Machine-learning estimates, not calculations

At the ML-r2SCAN level, the interstitial Ru atom in the +4 charge state in HfO2 (P21/c) (monoclinic) shows a diffusion barrier of 3.24 eV. According to ML-predicted HSE06, Mg at a site normally held by Si next to the Be_i defect in 4H-SiC has a neutral-state association energy of 5.38 eV. At the estimated HSE06 level, a nearest-neighbor pair of strontium in place of one zirconium atom and potassium on the zirconium site in monoclinic ZrO2 shows a neutral-state association energy of 1.57 eV. According to surrogate HSE06, substitutional Sn on the Al sublattice beside C substituting for O in alpha-Al2O3 (R-3c) has a complex binding energy, C_O(+6) + Sn_Al(+1) → C_O–Sn_Al(+7) of -3.04 eV.